Estimated by a model fitted to DFT

{"compound": "monoclinic ZrO2", "system": "In on the Zr site next to a Ta atom occupying a Zr site", "method": "ML-HSE06", "energy lowering upon pairing, In_Zr(-1) + Ta_Zr(0) → In_Zr–Ta_Zr(-1) [eV]": 0.06}
{"compound": "beta-Ga2O3", "space_group": "C2/m", "system": "Li_i interstitial beside a Li_i interstitial", "method": "estimated HSE06", "fixed-charge binding energy (q = +2) [eV]": -0.19}